Estimates for ideal, clean interfaces

Fm-3m NbN(100) on C2/m Nb6C5(021)
functional: estimated r2SCAN+rVV10
work per unit area to separate the interface into two free surfaces: 2.2 J/m²

cubic SnTe(100)/tetragonal SnO2(100) interface
functional: estimated r2SCAN+rVV10
work per unit area to separate the interface into two free surfaces: 0.54 J/m²

R3m InSe(0001) on R-3m Ba3Nb2O8(0001)
functional: estimated r2SCAN+rVV10
work per unit area to separate the interface into two free surfaces: 0.24 J/m²

orthorhombic ZrPtGe(001)/L12 ScRh3(100) interface
functional: estimated r2SCAN+rVV10
work per unit area to separate the interface into two free surfaces: 4.47 J/m²

P-3m1 Ho2O2Se(01-11) on R3m KBrO3(11-20)
functional: estimated r2SCAN+rVV10
work per unit area to separate the interface into two free surfaces: 0.71 J/m²

hexagonal BaAg5(0001)/B20 PdGa(100) interface
functional: estimated r2SCAN+rVV10
work per unit area to separate the interface into two free surfaces: 1.97 J/m²

Im-3m Fe(110) on I41/amd YPO4(110)
functional: estimated r2SCAN+rVV10
remark: this method failed a lab check: work of separation
work per unit area to separate the interface into two free surfaces: 1.06 J/m²

hexagonal LiO(11-20)/γ-Sr2GeSe4(010) interface
functional: estimated r2SCAN+rVV10
work per unit area to separate the interface into two free surfaces: 1 J/m²

tetragonal SrMoO4(001)/orthorhombic Bi2GeO5(110) interface
functional: estimated r2SCAN+rVV10
work per unit area to separate the interface into two free surfaces: 0.65 J/m²

cubic FeCo(110)/body-centered tetragonal In(110) interface
functional: estimated r2SCAN+rVV10
work per unit area to separate the interface into two free surfaces: 2.51 J/m²

I41/amd Mg2NF(001) on P42/mnm MgF2(100)
functional: estimated r2SCAN+rVV10
work per unit area to separate the interface into two free surfaces: 0.95 J/m²

orthorhombic Ru5Si3(010)/L12 HfIr3(100) interface
functional: estimated r2SCAN+rVV10
work per unit area to separate the interface into two free surfaces: 5.02 J/m²

tetragonal CuAu(001)/hexagonal Co(10-10) interface
functional: estimated r2SCAN+rVV10
work per unit area to separate the interface into two free surfaces: 3.32 J/m²

P63/mmc Hf3Al3C5(0001) on P-3m1 PdTe2(0001)
functional: estimated r2SCAN+rVV10
work per unit area to separate the interface into two free surfaces: 1.86 J/m²

chalcopyrite CaGeN2(100)/tetragonal AcOBr(001) interface
functional: estimated r2SCAN+rVV10
work per unit area to separate the interface into two free surfaces: 0.62 J/m²

P41212 Ti5Si4(100) on Pm-3n Mo3Ge(111)
functional: estimated r2SCAN+rVV10
work per unit area to separate the interface into two free surfaces: 4.52 J/m²

cubic HfN(100)/monoclinic NdS2(010) interface
functional: estimated r2SCAN+rVV10
remark: this method failed a lab check: work of separation
work per unit area to separate the interface into two free surfaces: 1.41 J/m²

rutile RuO2(100)/CrB-type NiB(111) interface
functional: estimated r2SCAN+rVV10
work per unit area to separate the interface into two free surfaces: 2.03 J/m²

R-3m NaInS2(10-14) on Pnma YScO3(001)
functional: estimated r2SCAN+rVV10
work per unit area to separate the interface into two free surfaces: 0.93 J/m²

C15 HfMo2(111)/tetragonal MoSi2(101) interface
functional: estimated r2SCAN+rVV10
work per unit area to separate the interface into two free surfaces: 4.55 J/m²

tetragonal InGaP2(100) [zincblende (110)]/tetragonal Pb2ZrTiO6(110) [perovskite (100)] interface
functional: estimated r2SCAN+rVV10
work per unit area to separate the interface into two free surfaces: 0.79 J/m²

I-42d SiO2(101) on P312 SrGeTeO6(0001)
functional: estimated r2SCAN+rVV10
work per unit area to separate the interface into two free surfaces: 0.97 J/m²

cubic ScPd3(110)/cubic C(110) interface
functional: estimated r2SCAN+rVV10
remark: this method failed a lab check: work of separation
work per unit area to separate the interface into two free surfaces: 3.38 J/m²

tetragonal TiH2(101)/cubic ScAl3(100) interface
functional: estimated r2SCAN+rVV10
work per unit area to separate the interface into two free surfaces: 1.98 J/m²